Task: estimate the ML-r2SCAN result for a (0001)-oriented surface of Pt₃Al₅ (P-31c).
Answer: E_ads(F) from r2SCAN -1.77 eV

Task: estimate the ML-RPBE result for a (105)-oriented surface of Fe₇Al (I4/mmm).
Answer: RPBE adsorption energy of H -0.64 eV

Task: estimate the ML model of the study of adsorption in HSE06+D4 (starting from r2SCAN's structures) result for the (001) surface of VAgGa (P4/nmm).
Answer: energy change on hydrogen adsorption using the HSE06 hybrid functional with Grimme's D4 dispersion 0.13 eV

Task: estimate the ML model of the study of adsorption in HSE06+D4 (starting from r2SCAN's structures) result for a (001)-oriented surface of YPt₉Al₂ (P4/mmm).
Answer: energy change on hydrogen adsorption using the HSE06 hybrid functional with Grimme's D4 dispersion -0.91 eV

Task: estimate the ML-RPBE result for a (0001)-oriented surface of Ti₂ReIn (P6₁22).
Answer: *CO adsorption energy ΔE from RPBE -2.30 eV

Q: What does ML-r2SCAN give for the (310) surface of LaMn8P2 (C2/m)?
A: The r²SCAN adsorption energy of NH₃ is -1.03 eV.

Task: estimate the ML-RPBE result for a (111)-oriented surface of PtAu₃ (Pm-3m).
Answer: *CO adsorption energy ΔE from RPBE -1.21 eV

Task: estimate the ML-r2SCAN result for a (013)-oriented surface of VSe₅ (Cmcm).
Answer: E_ads(O) from r2SCAN 1.34 eV

Q: What does ML-r2SCAN give for a (110)-oriented surface of LaNi₇ (P4/mmm)?
A: The r²SCAN adsorption energy of HCOO is -3.16 eV.

Q: What does an ML model of the study of adsorption in HSE06+D4 (starting from r2SCAN's structures) give for a (111)-oriented surface of Mg₃Ga₂₀Si₆ (Fm-3m)?
A: The energy change on hydrogen adsorption using the HSE06 hybrid functional with Grimme's D4 dispersion is -0.13 eV.

Q: What does ML-RPBE give for a (001)-oriented surface of Sc₂TaC₂ (C2/c)?
A: The RPBE adsorption energy of Cl is -3.04 eV.

Q: What does an ML model of the study of adsorption in HSE06 (starting from r2SCAN's structures) give for a (010)-oriented surface of ZnWO₄ (P2/c)?
A: The E_ads of CO (HSE06) is -0.29 eV.

Q: What does an ML model of the study of adsorption in HSE06+D4 (starting from r2SCAN's structures) give for a (01-12)-oriented surface of AgLaTe₂ (R-3m)?
A: The E_ads of CH₃ (HSE06+D4) is 1.43 eV.

Q: What does ML-RPBE give for a (110)-oriented surface of Sc₄CO (Imma)?
A: The *OH adsorption energy ΔE from RPBE is -2.47 eV.

Q: What does ML-r2SCAN give for a (011)-oriented surface of Sr₂RhPt (Amm2)?
A: The E_ads(H) from r2SCAN is -0.86 eV.

Task: estimate the ML model of the study of adsorption in HSE06 (starting from r2SCAN+rVV10's structures) result for the (001) surface of K2PbZn2Se4 (C2/m).
Answer: E_ads of CO (HSE06) -0.10 eV

Q: What does an ML model of the study of adsorption in HSE06 (starting from r2SCAN+rVV10's structures) give for a (021)-oriented surface of Zn₂GaPS₂ (Cm)?
A: The E_ads of CO (HSE06) is -0.30 eV.

Q: What does ML-r2SCAN give for a (30-31)-oriented surface of Mn₉Fe₁₆Co₈Si₁₀Pt₅ (P6₃/mmc)?
A: The r²SCAN adsorption energy of CO is -2.00 eV.

Task: estimate the ML model of the study of adsorption in HSE06 (starting from r2SCAN+rVV10's structures) result for a (114)-oriented surface of Al₂SeS₂ (I4₁md).
Answer: H adsorption energy (HSE06) 0.56 eV

Q: What does an ML model of the study of adsorption in HSE06 (starting from r2SCAN's structures) give for a (010)-oriented surface of CaTc₂B₂ (Fddd)?
A: The H adsorption energy (HSE06) is -1.13 eV.

Task: estimate the ML-r2SCAN result for a (100)-oriented surface of Cr₂Ni₃As₃ (I-4m2).
Answer: r²SCAN adsorption energy of CH₃ 0.49 eV

Task: estimate the ML-RPBE result for the (001) surface of Mo2NbCd (P4/nmm).
Answer: RPBE adsorption energy of N 1.42 eV

Task: estimate the ML model of the study of adsorption in HSE06+D4 (starting from r2SCAN's structures) result for a (11-26)-oriented surface of Y₆Cu₂PdAu₆ (R-3m).
Answer: E_ads of NH₃ (HSE06+D4) -1.17 eV

Task: estimate the ML-BEEF-vdW, on RPBE's structures result for the (101) surface of ScNbFe2SiP (P4/nmm).
Answer: ΔE_ads of H* (DFT, BEEF-vdW) -0.85 eV

Task: estimate the ML model of the study of adsorption in HSE06 (starting from r2SCAN's structures) result for the (001) surface of Y9In2Si3NiRh (I-4m2).
Answer: O adsorption energy (HSE06) -2.33 eV

Task: estimate the ML-RPBE result for the (111) surface of Ba2Sr6Ag (Fm-3m).
Answer: *CH₃ adsorption energy ΔE from RPBE 0.39 eV

Task: estimate the ML-RPBE result for the (110) surface of Mo4SiO8 (F-43m).
Answer: RPBE adsorption energy of F -1.51 eV

Q: What does ML-BEEF-vdW, on RPBE's structures give for a (001)-oriented surface of Ba₂SiO₄ (I4/mmm)?
A: The ΔE_ads of H* (DFT, BEEF-vdW) is 0.73 eV.

Q: What does ML-RPBE give for a (001)-oriented surface of FePd₂Au (P4/mmm)?
A: The RPBE adsorption energy of Cl is -0.48 eV.

Q: What does ML-RPBE give for the (001) surface of Bi31Ag9 (P1)?
A: The *OH adsorption energy ΔE from RPBE is 0.42 eV.

Task: estimate the ML model of the study of adsorption in HSE06+D4 (starting from r2SCAN's structures) result for a (0001)-oriented surface of Nb₃V₈Ru (R3m).
Answer: energy change on hydrogen adsorption using the HSE06 hybrid functional with Grimme's D4 dispersion -1.21 eV

Q: What does ML-RPBE give for a (001)-oriented surface of HfGeSe (P4/nmm)?
A: The RPBE adsorption energy of N is 1.65 eV.